Machine-learning estimates, not calculations

{"formula": "alpha-quartz SiO2", "case": "Zn–N defect pair (ZnSi–NO)", "xc": "surrogate HSE06 hybrid DFT", "binding energy (positive if they attract) (N_O(+1) + Zn_Si(+1) → N_O–Zn_Si(+2)) [eV]": 3.87}
{"formula": "diamond cubic Si", "sg": "Fd-3m, cubic", "case": "B–Ag defect pair (BSi–AgSi)", "xc": "ML-predicted HSE06 hybrid DFT", "binding energy (positive if they attract) (between neutral defects) [eV]": 0.8}
{"formula": "monoclinic HfO2", "sg": "P21/c, monoclinic", "case": "vacancy–Te defect pair (VHf–TeO)", "xc": "estimated HSE06 hybrid DFT", "binding energy (positive if they attract) (Te_O(+4) + v_Hf(0) → Te_O–v_Hf(+4)) [eV]": 8.21}
{"formula": "zinc-blende SiGe", "case": "H–Mg defect pair (H_i–Mg_Si), ordered alloy phase", "xc": "surrogate HSE06 hybrid DFT", "binding energy (positive if they attract) (Mg_Si(-1) + H_i(+1) → Mg_Si–H_i(0)) [eV]": 1.03}
{"formula": "diamond-cubic Ge", "sg": "Fd-3m", "case": "Sb on Ge's site next to interstitial Li", "xc": "ML-predicted HSE06 hybrid DFT", "binding energy (positive if they attract) (Sb_Ge(+1) + Li_i(+1) + 2 e⁻ → Sb_Ge–Li_i(0)) [eV]": -0.08}
{"formula": "bixbyite In2O3", "case": "K–Ga defect pair (K_i–Ga_In)", "xc": "ML-estimated HSE06 hybrid DFT", "binding energy (positive if they attract) (between neutral defects) [eV]": 0.26}
{"formula": "α-quartz GeO2", "case": "W–C defect pair (WGe–CGe)", "xc": "ML-predicted HSE06 hybrid DFT", "binding energy (positive if they attract) (C_Ge(0) + W_Ge(+1) → C_Ge–W_Ge(+1)) [eV]": 0.68}
{"formula": "wurtzite AlN", "sg": "P63mc, hexagonal", "case": "Li–La defect pair (LiAl–LaAl)", "xc": "ML-predicted HSE06 hybrid DFT", "binding energy (positive if they attract) (La_Al(0) + Li_Al(0) → La_Al–Li_Al(0)) [eV]": 0.86}
{"formula": "m-ZrO2", "case": "Nb–B defect pair (NbZr–BZr)", "xc": "ML-predicted HSE06 hybrid DFT", "binding energy (positive if they attract) (B_Zr(+2) + Nb_Zr(+1) → B_Zr–Nb_Zr(+3)) [eV]": 0.02}
{"formula": "cubic GaP", "case": "N–Ca defect pair (NP–CaGa)", "xc": "ML-HSE06 hybrid DFT", "binding energy (positive if they attract) (Fermi level at the conduction band's bottom) [eV]": 0.77}
{"formula": "alpha-Al2O3", "sg": "R-3c", "case": "Zn on Al's site next to interstitial O", "xc": "ML-estimated HSE06 hybrid DFT", "binding energy (positive if they attract) (between neutral defects) [eV]": 1.16}
{"formula": "beta-Ga2O3", "sg": "C2/m, monoclinic", "case": "N–Na defect pair (N_i–Na_Ga)", "xc": "ML-estimated HSE06 hybrid DFT", "binding energy (positive if they attract) (Na_Ga(-2) + N_i(0) → Na_Ga–N_i(-2)) [eV]": 0.35}